Machine-learning estimates, not calculations

Formula, Functional, Remark, Work of separation [J/m²]
PtF4(100) on K2SO4(100), ML-estimated r²SCAN+rVV10, -, 1.05
film of Li(110) on tungsten carbide-type TaN(10−10), ML-estimated r²SCAN+rVV10, "this method has passed no lab check, and failed one on pairs that react", 2.1
P-3m1 CaZn2P2(10-11) on P-3m1 AgScSe2(10-14), ML-estimated r²SCAN+rVV10, -, 0.84
NbAs(103) on Ag2SO4(111), ML-estimated r²SCAN+rVV10, this method failed a lab check: work of separation, 1.08
TaSe3(001) on Y3Al5O12(110), ML-estimated r²SCAN+rVV10, this method failed a lab check: work of separation, 0.77
I4/mmm ZrAl3(001) on I4/mmm La2O2Te(102), ML-estimated r²SCAN+rVV10, this method failed a lab check: work of separation, 1
P63/mmc Zr(0001) on Fm-3m Rb2O(111), ML-estimated r²SCAN+rVV10, this method failed a lab check: work of separation, 0.54
HfTe3(001) on MoN(10-11), ML-estimated r²SCAN+rVV10, -, 1.89